Estimated by a model fitted to DFT

Formula  Symmetry  System  Functional  Remark  Result
beta-Si3N4  P63/m  Zr on Si's site next to interstitial Li  estimated hybrid DFT (HSE06)  -  binding energy (energy released on pairing) for Zr_Si′ + Liᵢ• → (Zr_Si–Liᵢ)× 1.11 eV
orthorhombic hafnia  Pca2₁  titanium atom occupying a hafnium lattice site next to a boron atom occupying a hafnium lattice site  surrogate hybrid DFT (HSE06)  -  binding energy (energy released on pairing) for B_Hf′′ + Ti_Hf′′ → (B_Hf–Ti_Hf)′′′′ -0.11 eV
alpha-quartz germania  -  chromium interstitial defect next to a hafnium atom occupying a germanium lattice site  ML-estimated hybrid DFT (HSE06)  shallow levels aren't counted  donor ionization energy (+/0) 1.43 eV
wurtzite aluminum nitride  -  titanium atom occupying an aluminum lattice site next to an indium atom occupying an aluminum lattice site  surrogate hybrid DFT (HSE06)  -  binding energy (energy released on pairing) for In_Al× + Ti_Al× → (In_Al–Ti_Al)× 0.03 eV
sapphire (aluminum oxide)  -  vanadium interstitial defect next to a sulfur atom occupying an oxygen lattice site  ML-hybrid DFT (HSE06)  shallow levels aren't counted  ε(3+/2+) − E_v 2.46 eV
Ge  Fd-3m  Ag migration by the interstitial mechanism, diamond-cubic, charge +2  ML-predicted DFT (r2SCAN)  -  migration barrier 0.43 eV
zinc-blende ZnS  -  diffusion of interstitial vanadium, 1+ charge state  surrogate hybrid DFT (HSE06)  -  migration barrier 1.07 eV
4H-silicon carbide  P6₃mc  magnesium atom occupying a silicon lattice site next to a fluorine atom occupying a carbon lattice site  ML-estimated hybrid DFT (HSE06)  shallow levels aren't counted  ε(+/0) − E_v 1.83 eV
ceria (cerium dioxide)  -  vanadium interstitial defect next to interstitial cerium  ML-hybrid DFT (HSE06)  -  binding energy (energy released on pairing) for Ceᵢ••• + vanadiumᵢ•••• → (Ceᵢ–vanadiumᵢ)••••••• -1.4 eV
monoclinic ZrO2  P21/c  interstitial Na next to interstitial O  ML-predicted hybrid DFT (HSE06)  shallow levels aren't counted  ε(2+/+) − E_v 0.72 eV
α-gallium(III) nitride  -  interstitial gallium next to a fluorine interstitial defect  surrogate hybrid DFT (HSE06)  -  binding energy (energy released on pairing) for Fᵢ′ + Gaᵢ••• → (Fᵢ–Gaᵢ)•• 2.25 eV
HfZrO4  Pc  C on Zr's site next to La on Zr's site, an ordered alloy  ML-predicted hybrid DFT (HSE06)  shallow levels aren't counted  E_c − ε(3+/2+) 5.17 eV
wurtzite beryllia  -  beryllium-vacancy-assisted migration of beryllium-site iron, 4- charge state  estimated DFT (r2SCAN)  -  migration barrier 1.99 eV
α-quartz SiO2  P3221  Be on Si's site next to interstitial H  surrogate hybrid DFT (HSE06)  shallow levels aren't counted  ε(+/0) − E_v 0.83 eV
sinoite (disilicon dinitride oxide)  -  nickel interstitial defect next to a lutetium atom occupying a silicon lattice site  surrogate hybrid DFT (HSE06)  -  binding energy (energy released on pairing) for Lu_Si′ + Niᵢ× → (Lu_Si–Niᵢ)′ 0.44 eV
CuAu-I ordered InGaAs2  P-4m2  La on Ga's site next to a vacancy of As, an ordered alloy  ML-hybrid DFT (HSE06)  -  binding energy (energy released on pairing) for neutral pair from neutral constituents 0.65 eV
β-gallium(III) oxide  -  yttrium atom occupying a gallium lattice site next to oxygen on the gallium site  estimated hybrid DFT (HSE06)  shallow levels aren't counted  donor ionization energy (+/0) 1.83 eV
CaF2  Fm-3m  K on Ca's site next to N on F's site  ML-hybrid DFT (HSE06)  -  binding energy (energy released on pairing) for K_Ca× + N_F••• → (K_Ca–N_F)••• 1.72 eV
2H-WS2  P63/mmc  O on S's site next to interstitial Cu  ML-estimated hybrid DFT (HSE06)  shallow levels aren't counted  ε(+/0) − E_v 1.23 eV
bixbyite indium(III) oxide  -  scandium atom occupying an indium lattice site next to an aluminum atom occupying an indium lattice site  estimated hybrid DFT (HSE06)  -  binding energy (energy released on pairing) for Al_In• + Sc_In× → (Al_In–Sc_In)• 0.15 eV
rock-salt magnesia  -  diffusion of interstitial antimony, 1+ charge state  ML-DFT (r2SCAN)  -  migration barrier 0.84 eV
zinc-blende gallium(III) arsenide  F4̄3m  chlorine interstitial defect next to an arsenic-site vacancy  estimated hybrid DFT (HSE06)  -  binding energy (energy released on pairing) for V_As• + Clᵢ′ → (V_As–Clᵢ)× 2.15 eV
ZB indium(III) phosphide  -  magnesium atom occupying an indium lattice site next to a potassium atom occupying an indium lattice site  estimated hybrid DFT (HSE06)  -  binding energy (energy released on pairing) for K_In× + Mg_In′ → (K_In–Mg_In)′ 0.32 eV
ZnO  P63mc  Mn migration by the interstitial mechanism, wurtzite, charge +1  ML-predicted DFT (r2SCAN)  -  migration barrier 0.69 eV